Surrogate-model predictions

At the ML-predicted HSE06 level, F at a N site next to a Te atom occupying a N site in hexagonal GaN (remark: shallow levels aren't counted) shows a +3/+1 ionization level above the VBM of 1.91 eV.
According to surrogate HSE06, Mo on Hf's site next to Ta on Hf's site in polar orthorhombic HfO2 [Pca21] has an association energy for Mo_Hf(+2) + Ta_Hf(+1) → Mo_Hf–Ta_Hf(+3) of -0.08 eV.
At the ML-predicted r2SCAN level, Y_Ti–V_Ti pair in TiC [Fm-3m] (rock-salt) shows a migration barrier of 5.21 eV.
At the ML-HSE06 level, the 1NN complex of the O_S substitutional defect with an extra Cu atom between lattice sites in bulk 2H-MoS2 (remark: shallow levels aren't counted) shows a +1/0 transition level relative to the CBM (downward) of 0.29 eV.
According to ML-HSE06, Mo on Si's site next to N on O's site in zircon, ZrSiO4 has a binding energy (positive if they attract) (Mo_Si(+2) + N_O(+1) → Mo_Si–N_O(+3)) of -0.25 eV.
According to ML-estimated HSE06, P on O's site next to interstitial F in α-quartz SiO2 has a binding energy (positive if they attract) (P_O(+1) + F_i(-1) → P_O–F_i(0)) of 3.12 eV.
At the surrogate HSE06 level, the N_O substitutional defect adjacent to the As_O substitutional defect in rock-salt MgO shows an equilibrium binding energy at mid-gap of 0.27 eV.
According to estimated HSE06, one Sn atom in place of a host C atom and substitutional Sn on the C site side by side in 4H-SiC has an association energy for Sn_C(0) + Sn_C(+1) → Sn_C–Sn_C(+1) of 0.09 eV.